crystal & theory & density (d) [g/cc] \\
\hline
amorphous silicon tantalum yttrium oxide (Ta/(Si+Ta+Y) = 0.17, Y/(Si+Ta+Y) = 0.05) & an ML model of a learned potential & 3.2 \\
amorphous Ti-Si-La-O-N (cation ratio Ti:Si:La = 54:34:12, N/(N+O) = 0.35) & an ML model of a learned potential & 4.2 \\
amorphous Ge–As–Te–Se (31 at.% Ge, 28 at.% As, 13 at.% Te and 28 at.% Se) & an ML model of a learned potential & 4.7 \\
amorphous 88SiO$_2$·12TiO$_2$ & an ML model of a learned potential & 2.2 \\
amorphous SiAlTiO$_x$ (Si:Al:Ti = 58:36:6) & an ML model of a learned potential & 2.4 \\
amorphous As29Sb17Te54 & an ML model of a learned potential & 5.7 \\
amorphous Mg–Si–Sb (8 at.% Mg, 8 at.% Si and 84 at.% Sb) & an ML model of a learned potential & 5.4 \\
amorphous Si–As–Sb–Se–S (32 at.% Si, 5 at.% As, 19 at.% Sb, 30 at.% Se and 14 at.% S) & an ML model of a learned potential & 3.6 \\
amorphous Ga–Ge–Sb–Te–Se (14 at.% Ga, 17 at.% Ge, 32 at.% Sb, 29 at.% Te and 8 at.% Se) & an ML model of a learned potential & 5.5 \\
amorphous Si–As–S (30 at.% Si, 29 at.% As and 41 at.% S) & an ML model of a learned potential & 2.4 \\
amorphous Ga–Se (26 at.% Ga and 74 at.% Se) & an ML model of a learned potential & 4.4 \\
amorphous Si93Mg7 oxide & an ML model of a learned potential & 2.2 \\
amorphous Ge35S46Se19 & an ML model of a learned potential & 3.1 \\
amorphous Si-Al-Y-O-N (cation ratio Si:Al:Y = 75:14:11, N/(N+O) = 0.13) & an ML model of a learned potential & 2.7 \\
amorphous Al-Si-La-O-N (cation ratio Al:Si:La = 52:39:9, N/(N+O) = 0.23) & an ML model of a learned potential & 3.2 \\
amorphous N–Se–S (18 at.% N, 48 at.% Se and 34 at.% S) & an ML model of a learned potential & 3.3 \\
amorphous Sb47Al34La19 oxide & an ML model of a learned potential & 4.6 \\
amorphous SiYAlO$_x$ (Si:Y:Al = 38:34:28) & an ML model of a learned potential & 3.5 \\
amorphous Si-Ta-Mg-O-N (cation ratio Si:Ta:Mg = 82:14:4, N/(N+O) = 0.14) & an ML model of a learned potential & 3.1 \\
amorphous Al84Si7Y6Sc3 oxide & an ML model of a learned potential & 3.1 \\
amorphous Sb91Ta9 oxide & an ML model of a learned potential & 4.6 \\
amorphous scandium aluminum oxide (Sc$_{0.91}$Al$_{0.09}$O$_{1.5}$) & an ML model of a learned potential & 3.8 \\
amorphous Ga–Ge–As–S (6 at.% Ga, 13 at.% Ge, 63 at.% As and 18 at.% S) & an ML model of a learned potential & 4.3 \\
amorphous As22Si13Te55Se10 & an ML model of a learned potential & 4.8 \\